Within ML-r²SCAN+rVV10, Cu3Au(111) on PtSi(111) (MnP structure) (remark: this method failed a lab check) is found to have an ideal work of separation of 2.63 J/m2. HgCd2Te3 (Pnnn, No. 48) was studied in ML-r²SCAN, where its lattice contribution to the thermal conductivity at 300 K (directional average, single isotope per element, r2SCAN + BTE) equals 0.65 W m-1 K-1. Li3Cu (Fm-3m, No. 225) was studied in ML-r²SCAN, where its resistivity ρ at 300 K equals 14.3 micro-ohm cm. The (001) surface of AgZn(CN)4 (Pmma) was studied in an ML model of the study of adsorption in HSE06 (starting from r²SCAN+rVV10's structures), where its ΔE_ads(CO) at the HSE06 level equals -0.05 eV. A neutral indium vacancy in InAlN2 (Pmc2_1, No. 26) (In-rich) was studied in ML-r²SCAN, where its formation energy equals 6.03 eV. Within ML-r²SCAN+U and PBEsol+U, CoSnO3 (R3c) is found to have an ε∞ of 5.03. an In0.8125Al0.125Ga0.0625As/In0.125Al0.875As0.5625Sb0.4375 heterostructure, (001) orientation, at the in-plane lattice constant of InAs was studied in ML-HSE06 + spin-orbit coupling (remark: this method failed a lab check), where its valence band offset (In0.8125Al0.125Ga0.0625As relative to In0.125Al0.875As0.5625Sb0.4375) equals -0.06 eV. Within ML-r²SCAN with HSE06 band edges, YRh/AlN (000-1) (remark: this method failed a lab check) is found to have a φBn of 2.66 eV.